ML-r2SCAN meta-GGA predicts that AlZn3Ir2Pd2 in R-3c has an energy of the lowest-lying plasmon of 18 eV.
ML-r²SCAN + spin-orbit coupling gives Cs3ZrF7 in Cm a magnitude of the conduction-band spin splitting of 0 meV.
ML-r²SCAN+rVV10 shifted to the HSE06 gap gives As1 I4 Tl1 in I-4, No. 82 a threshold energy for direct absorption of 10 per micrometer of 2.6 eV.
ML-HSE06 hybrid DFT predicts that KPu2O6 in P-31m has an estimated E_g (direct) of 1.8 eV.
ML-r²SCAN+rVV10 and r²SCAN predicts that Ag2 S2 Sn1 Te1 in Imm2, No. 44 has a m*_pol (electron) of 0.09 m_0.
ML-r2SCAN meta-GGA predicts that Al1 Hf2 Ni4 Si1 in P-3m1, No. 164 has an ε_2 at 0.5 eV excluding the intraband (Drude) term of 30.
ML-r2SCAN meta-GGA predicts that Eu5 O12 Rh2 in R-3m, No. 166 has a FM stabilisation energy against the most favourable competing order of 1 meV per magnetic atom.
ML-r2SCAN meta-GGA predicts that Au1 Cu3 K1 Te2 in P4/nmm, No. 129 has an ε_2 at 5 eV excluding the intraband (Drude) term of 7.2.
ML-r2SCAN meta-GGA gives Ag1 Ba4 In1 N2 Rh1 in P4/mmm, No. 123 a L* of 71.
ML-r2SCAN meta-GGA gives MgNiZn in Cmcm a mass density of 5.8 g cm⁻³.
ML-r2SCAN meta-GGA gives C3 Ho2 Sb17 in R-3m, No. 166 a smallest principal plasma frequency of 1.3 eV.
ML-r2SCAN meta-GGA gives Ca1 O6 Pt1 Te1 in P1, No. 1 an E_b (hole polaron) of 249 meV.